Estimates from a network trained on simulations for known or invented materials.

YRh2/Ga2AsP (001) stack by ML-DFT (r2SCAN) -> interface energy -0.05 J/m²
Li/AlGaAs2 (001) stack by ML-DFT (r2SCAN) -> interface energy -2.35 J/m²
WIr/Si (110) stack, with Au segregated at the interface by ML-DFT (r2SCAN) -> interface energy 0.27 J/m²
HfGa3 on Si(111), with segregated Pd by ML-DFT (r2SCAN) -> interface energy 0.61 J/m²
Ti2AlN on BAs(001) by ML-DFT (r2SCAN) -> interface energy -0.37 J/m²
Mg2Y/ZnTe (110) stack by ML-DFT (r2SCAN) -> interface energy -0.90 J/m²
TiN/InGaAs2 (110) stack by ML-DFT (r2SCAN) -> interface energy 1.82 J/m²
SrVO3 on AlGaAs2(110) by ML-DFT (r2SCAN) -> interface energy -1.59 J/m²
Nb4N5/O-terminated diamond (001) stack by ML-DFT (r2SCAN) -> interface energy -2.77 J/m²
Ti3AlC2/InAlP2 (001) stack by ML-DFT (r2SCAN) -> interface energy -0.78 J/m²
PtSi/H-terminated diamond (110) stack by ML-DFT (r2SCAN) -> interface energy 0.40 J/m²
Pd2Si/AlGaSb2 (001) stack by ML-DFT (r2SCAN) -> interface energy 0.52 J/m²
YIn3 on β-Ga2O3(100) by ML-DFT (r2SCAN) -> interface energy -2.76 J/m²
ScRu on InAlP2(001) by ML-DFT (r2SCAN) -> interface energy -0.78 J/m²
WRh3/diamond (111) stack by ML-DFT (r2SCAN) -> interface energy 3.80 J/m²
WIr3/H-terminated diamond (111) stack by ML-DFT (r2SCAN) -> interface energy 1.97 J/m²
Sc3RuC4/SiGe (001) stack by ML-DFT (r2SCAN) -> interface energy 0.14 J/m²
ScAu on Ge(001) by ML-DFT (r2SCAN) -> interface energy 0.16 J/m²
CaSi/InGaAs2 (110) stack by ML-DFT (r2SCAN) -> interface energy -0.54 J/m²
Zr3Cu4Si2/GaN (000-1) stack by ML-DFT (r2SCAN) -> interface energy -0.40 J/m²
CuZn/ZnO (0001) stack by ML-DFT (r2SCAN) -> interface energy 1.06 J/m²
Rh2Si/β-Ga2O3 (-201) stack by ML-DFT (r2SCAN) -> interface energy 1.30 J/m²
PtGa2/AlN (000-1) stack by ML-DFT (r2SCAN) -> interface energy 1.88 J/m²
Ni5Ga3/ZnS (001) stack by ML-DFT (r2SCAN) -> interface energy 1.16 J/m²
Er5Si3/ZnSe (001) stack by ML-DFT (r2SCAN) -> interface energy -1.29 J/m²
ScGa3 on InAlP2(001) by ML-DFT (r2SCAN) -> interface energy 0.04 J/m²
VPt2/AlGaN2 (000-1) stack by ML-DFT (r2SCAN) -> interface energy 1.92 J/m²
AuAl2/CdSe (0001) stack by ML-DFT (r2SCAN) -> interface energy 0.43 J/m²
YGe/ZnTe (001) stack by ML-DFT (r2SCAN) -> interface energy -0.29 J/m²
YS/AlN (000-1) stack by ML-DFT (r2SCAN) -> interface energy 1.29 J/m²
ErGa2 on AlSb(001) by ML-DFT (r2SCAN) -> interface energy 0.44 J/m²
CuGa2/InGaAs2 (110) stack by ML-DFT (r2SCAN) -> interface energy 0.65 J/m²